Surrogate-model predictions

ML-r2SCAN predicts that Cu on the Ru site paired with a Ru vacancy in hcp Ru has a hopping barrier for long-range diffusion of 2.08 eV.

ML-r2SCAN predicts that mobile interstitial Bi in the +2 charge state in Si3N4 (β-phase) has a diffusion barrier of 0.38 eV.

estimated r2SCAN gives the Mn interstitial with charge +1 in InP (zinc-blende) a migration barrier of 0.66 eV.

ML-estimated HSE06 predicts that Ag(i) [+2] in tetragonal ZrO2 has a diffusion barrier of 1.95 eV.

ML-estimated r2SCAN gives Se migration by the vacancy mechanism in Si2N2O (Cmc21) (orthorhombic, on N's site, paired with a vacancy of N, charge +2) a migration energy of 4.32 eV.

ML-predicted r2SCAN predicts that the -6 state of vacancy-mediated Ba_Ti (V_Ti partner) in TiO2 (I41/amd) (anatase) has a diffusion barrier of 2.28 eV.

estimated r2SCAN predicts that the -2 state of S on interstitial sites in MgO (rock-salt) has a diffusion barrier of 1.79 eV.

surrogate HSE06 gives Ge_int, q = -2 in Si (Fd-3m) (diamond-cubic) a migration barrier of 0.78 eV.

ML-r2SCAN gives Sr substituting Ge and migrating via a Ge vacancy in the -2 charge state in germanium a migration energy of 2.17 eV.

ML-HSE06 gives the +2 state of interstitial Be atoms in Y3Al5O12 (garnet) an activation energy for migration of 0.91 eV.

ML-predicted r2SCAN gives Ta_i in charge state +5 in GaP (F-43m) (zinc-blende) an activation energy for migration of 2.25 eV.

ML-estimated HSE06 gives C_B bound to a nearest-neighbour B vacancy carrying total charge +2 in BAs (F-43m) (zinc-blende) a long-range migration barrier of 3.97 eV.

ML-estimated HSE06 gives vacancy-mediated Bi_Si (V_Si partner) in charge state +2 in SiC (4H) a kinetic barrier to long-range diffusion of 6.78 eV.

estimated r2SCAN predicts that the Cd interstitial in the +1 charge state in C (Fd-3m) (diamond-cubic) has an activation energy for migration of 1.94 eV.

estimated HSE06 gives interstitial Cu atoms [-1] in SiGe (F-43m) (ordered zinc-blende) a long-range migration barrier of 0.63 eV.

ML-predicted r2SCAN gives vacancy-mediated Sr_Ga (V_Ga partner) carrying total charge -4 in zinc-blende GaAs a migration energy of 2.38 eV.

estimated r2SCAN predicts that Ta(i) [+3] in zinc-blende AlAs has a diffusion barrier of 1.71 eV.

estimated r2SCAN predicts that interstitial C atoms with charge -2 in ZrSiO4 (I41/amd) (zircon-type) has a migration barrier of 1.28 eV.

surrogate HSE06 predicts that I_O bound to a nearest-neighbour O vacancy in the +1 charge state in HfO2 (monoclinic) has a migration barrier of 3.48 eV.

surrogate HSE06 predicts that Si_i, q = +2 in zinc-blende GaSb has an activation energy for migration of 1.02 eV.

ML-estimated r2SCAN predicts that Mn in interstitial configuration, q = +1 in rhombohedral LiTaO3 has a migration barrier of 1.15 eV.

estimated HSE06 predicts that Se_int [-2] in hexagonal La2O3 has a migration barrier of 0.95 eV.

ML-r2SCAN predicts that substitutional Cl on the O sublattice diffusing with a O vacancy in charge state -1 in Al2O3 (R-3c) (corundum) has a rate-limiting migration barrier of 5.28 eV.

ML-predicted HSE06 gives Te on interstitial sites [+6] in YOF (R-3m) (rhombohedral) an energy barrier for diffusion (excluding formation) of 2.98 eV.